Estimates for ideal, clean interfaces

Calculations on rhombohedral ZnTiO₃ (0001) on a SiC (110) (F4̄3m) substrate with estimated r²SCAN+rVV10 yield a work of separation of 2.01 J/m².

With estimated r²SCAN+rVV10, we obtain for monoclinic TaSe₃ (102̄) on a rhombohedral Ge₄As₂Te₇ (0001) substrate (remark: this method failed a lab check: work of separation) a work of separation of 0.22 J/m².

With estimated r²SCAN+rVV10, we obtain for P63/mmc MnAs(10-10) on P-3m1 MgI2(0001) (remark: this method failed a lab check: work of separation) a work of separation of 0.19 J/m².

With estimated r²SCAN+rVV10, we obtain for cubic Ir (100) on a cubic ScPt₃ (111) substrate a work of separation of 4.64 J/m².

With estimated r²SCAN+rVV10, we obtain for cubic ZrO₂ (110) on an orthorhombic Sc₂S₃ (001) substrate a work of separation of 1.54 J/m².

Calculations on rhombohedral B₆P (011̄2) on a trigonal BaZnO₂ (0001) substrate with estimated r²SCAN+rVV10 yield a work of separation of 1.67 J/m².

Calculations on ζ-Fe2N-type W₂C (010) on a cubic ScAl₃ (111) substrate with estimated r²SCAN+rVV10 yield a work of separation of 4.07 J/m².

With estimated r²SCAN+rVV10, we obtain for orthorhombic VB (010) on a cubic CuI (110) substrate (remark: this method failed a lab check: work of separation) a work of separation of 2.04 J/m².

Calculations on Ce(001) on Si-ended Mo5Si3(110) (W5Si3 structure) with estimated r²SCAN+rVV10 (remark: this method has passed no lab check, and failed one on pairs that react) yield a work of separation of 2.97 J/m².

With estimated r²SCAN+rVV10, we obtain for the Al₃Sc (111)–Nb₂O₅ (100) (B-type pentoxide type) interface (remark: this method failed a lab check: a work of adhesion's change between two substrates) a work of separation of 1.51 J/m².

Calculations on Fm-3m VN(100) on P4/mmm MnAl(001) with estimated r²SCAN+rVV10 yield a work of separation of 4.14 J/m².

Calculations on cubic MgAu (111) on a face-centered cubic Rh (111) substrate with estimated r²SCAN+rVV10 yield a work of separation of 3.05 J/m².

With estimated r²SCAN+rVV10, we obtain for Pm-3n Nb3Au(110) on Pc Ag2ZnSiO4(010) (remark: this method failed a lab check: work of separation) a work of separation of 2.99 J/m².

With estimated r²SCAN+rVV10, we obtain for P63/mmc Ti(10-10) on Cmcm CaTi2O4(021) a work of separation of 3.78 J/m².

With estimated r²SCAN+rVV10, we obtain for the Ca (001)–Sn-ended Zr₂SnC (0001) (211 MAX type) interface (remark: this method has passed no lab check, and failed one on pairs that react) a work of separation of 2.3 J/m².

With estimated r²SCAN+rVV10, we obtain for the Li (110)–Nb₂O₅ (111) (B-type pentoxide type) interface (remark: this method failed a lab check: a work of adhesion's change between two substrates) a work of separation of 2.18 J/m².

With estimated r²SCAN+rVV10, we obtain for face-centered cubic Rh (110) on a TiSi₂ (021) (Cmcm) substrate a work of separation of 5.37 J/m².

With estimated r²SCAN+rVV10, we obtain for the Ni (111)–B₂O₃ (011̄1) (trigonal boria type) interface (remark: this method failed a lab check: a work of adhesion's change between two substrates) a work of separation of 0.64 J/m².

Calculations on hexagonal BaAg₅ (101̄0) on a cubic RuAl (100) substrate with estimated r²SCAN+rVV10 yield a work of separation of 2.87 J/m².

With estimated r²SCAN+rVV10, we obtain for tetragonal Ni₂B (101) on a rutile-type RuO₂ (110) substrate a work of separation of 2.57 J/m².

Calculations on P4/nmm TaMoN(001) on Pmmn Ag3Sn(001) with estimated r²SCAN+rVV10 yield a work of separation of 1.3 J/m².

With estimated r²SCAN+rVV10, we obtain for cubic LaTe (100) on a tetragonal Hf₃Te₂ (001) substrate a work of separation of 0.63 J/m².

Calculations on TiSi₂ (010) (Fddd) on a monoclinic Y₂SiO₅ (111̄) substrate with estimated r²SCAN+rVV10 (remark: this method failed a lab check: work of separation) yield a work of separation of 1.21 J/m².

Calculations on tetragonal Cr₅B₃ (112) on a hexagonal WB₂ (101̄2) substrate with estimated r²SCAN+rVV10 yield a work of separation of 5.25 J/m².